interface between Sb(0001) and Pd2Si(11−21) by ML-r²SCAN+rVV10 (remark: this method failed a lab check) => interfacial work of separation 1.2 J/m2
interface between Tl(0001) and Ru-terminated RuSi(111) by ML-r²SCAN+rVV10 (remark: this method failed a lab check) => interfacial work of separation 1.6 J/m2
interface between Cu(001) and B-terminated MgB2(10−14) by ML-r²SCAN+rVV10 (remark: this method failed a lab check) => interfacial work of separation 2.6 J/m2
interface between Ag(111) and W2C(101) by ML-r²SCAN+rVV10 (remark: this method failed a lab check) => interfacial work of separation 2.5 J/m2
interface between Sn(100) and SrSnO3(001) by ML-r²SCAN+rVV10 (remark: this method failed a lab check) => interfacial work of separation 1.1 J/m2
interface between Au(111) and MgTiO3(10−14) by ML-r²SCAN+rVV10 (remark: this method failed a lab check) => interfacial work of separation 0.7 J/m2
interface between Os(0001) and LiNbO3(11−20) by ML-r²SCAN+rVV10 (remark: this method failed a lab check) => interfacial work of separation 1.6 J/m2
interface between Hf(0001) and MoO2(010) by ML-r²SCAN+rVV10 (remark: this method failed a lab check) => interfacial work of separation 4.2 J/m2